Task: estimate the ML-r2SCAN+rVV10 result for NiSc2O4 (C2/c).
Answer: estimated band gap 2.7 eV

Q: What does ML-r2SCAN+rVV10 give for amorphous Y0.7Si0.3O1.65 (remark: a learned potential made the glass)?
A: The density is 4.5 g/cm³.

Q: What does ML-r2SCAN give for the (1-11) surface of Li4As2O7 (lithium diarsenate) (P-1)?
A: The ionization potential is 7.1 eV.

Task: estimate the ML-r2SCAN+rVV10 result for monolayer bismuth selenide supported on tantalum carbide (100).
Answer: unrelaxed work of separation 0.7 J/m²

Q: What does ML-r2SCAN+rVV10 give for CsNaAg2Cl4 (I222)?
A: The energy of formation is -1.4 eV per atom.

Task: estimate the ML-r2SCAN result for the (001) surface of KSrPO4 (potassium strontium orthophosphate) (Pnma) (from the bulk band edges).
Answer: ionization potential 4.8 eV

Task: estimate the ML-r2SCAN result for the (101) surface of CuSi35C36 (C2).
Answer: surface energy 2.8 J/m²

Q: What does ML-r2SCAN+rVV10 give for Al3Te3Mo3Se3F2 (R-3)?
A: The energy of formation is -1.1 eV per atom.